Q: What does ML-r2SCAN+U give for monoclinic SrBiMn$_{2}$B$_{6}$ (Cm, #8)?
A: The log moment slope with log volume is 1.32.

Task: estimate the ML-r2SCAN result for OsAlGe (I4mm).
Answer: log moment slope with log volume 1.32

Q: What does ML-r2SCAN+U give for triclinic CaFe(SeO$_{4}$)$_{2}$ (P$\bar{1}$, #2)?
A: The log moment slope with log volume is -0.01.

Task: estimate the ML-r2SCAN result for ErNi6Al6 (Immm) (remark: 4f moments left out).
Answer: log moment slope with log volume 4.00

Q: What does ML-r2SCAN give for trigonal Y$_{6}$Ti$_{3}$Cu$_{3}$Rh$_{6}$S$_{4}$O$_{2}$ (P3, #143)?
A: The log moment slope with log volume is 3.63.

Task: estimate the ML-r2SCAN result for Yb3RuC (Pm-3m).
Answer: log moment slope with log volume 0.07

Task: estimate the ML-r2SCAN+rVV10 result for KZn3Cu2Se6 (I-4m2).
Answer: log moment slope with log volume 1.27

Q: What does ML-r2SCAN+U give for monoclinic Ni$_{2}$Si(As$_{2}$O$_{7}$)$_{2}$ (C2/c, #15)?
A: The log moment slope with log volume is -0.02.

Q: What does ML-r2SCAN+U give for trigonal CaV$_{4}$Mo$_{9}$O$_{23}$ (P31m, #157)?
A: The log moment slope with log volume is 0.43.

Q: What does ML-r2SCAN give for hexagonal YCuSn (P6$_{3}$mc, #186)?
A: The log moment slope with log volume is 0.22.

Q: What does ML-r2SCAN+rVV10 give for hexagonal LiMn$_{3}$InP$_{3}$S$_{11}$ (P6$_{3}$22, #182)?
A: The log moment slope with log volume is 0.15.

Q: What does ML-r2SCAN give for Hf4Ga2Fe9Ir3 (P4/mmm)?
A: The log moment slope with log volume is 1.15.

Q: What does ML-r2SCAN give for 6H-perovskite Ba$_{3}$YRu$_{2}$O$_{9}$?
A: The log moment slope with log volume is 0.32.

Task: estimate the ML-r2SCAN result for Zr2Tl2InCoRh9 (Pmmm).
Answer: log moment slope with log volume 0.73

Task: estimate the ML-r2SCAN result for DyCrGa (Pnma) (remark: 4f moments left out).
Answer: log moment slope with log volume 0.58

Q: What does ML-r2SCAN give for rhombohedral Sr$_{12}$Y$_{4}$InNi$_{6}$Pb (R3, #146)?
A: The log moment slope with log volume is 1.30.

Q: What does ML-r2SCAN+rVV10 give for triclinic C$_{10}$H$_{8}$HgN$_{2}$O$_{6}$V$_{2}$ (P$\bar{1}$, #2)?
A: The log moment slope with log volume is 0.08.

Task: estimate the ML-r2SCAN+U result for orthorhombic SmCoO$_{3}$ (remark: 4f moments left out).
Answer: log moment slope with log volume 0.51

Task: estimate the ML-r2SCAN+U result for Li4Ni3Ti3Sb2O16 (C2/m).
Answer: log moment slope with log volume 0.01

Task: estimate the ML-r2SCAN result for cubic Sr$_{2}$AlIrO$_{6}$ (Fm$\bar{3}$m, #225).
Answer: log moment slope with log volume 0.11

Task: estimate the ML-r2SCAN+U result for rhombohedral SrCr$_{2}$SiO$_{6}$ (R3, #146).
Answer: log moment slope with log volume 0.23

Task: estimate the ML-r2SCAN result for tetragonal SrNiCuGe$_{2}$ (I$\bar{4}$m2, #119).
Answer: log moment slope with log volume 1.72

Task: estimate the ML-r2SCAN result for rhombohedral YMnCo$_{5}$TeAs$_{8}$ (R$\bar{3}$m, #166).
Answer: log moment slope with log volume 1.07

Q: What does ML-r2SCAN+U give for monoclinic Ag$_{3}$Ni$_{3}$PtO$_{8}$ (C2/m, #12)?
A: The log moment slope with log volume is 0.71.